Rough figures, taken from calculations and perturbed at random

A N interstitial complexed with a N interstitial in Si-I was studied in approximate DFT-HSE06, where its association energy (positive = bound) for neutral defects equals 4.25 eV.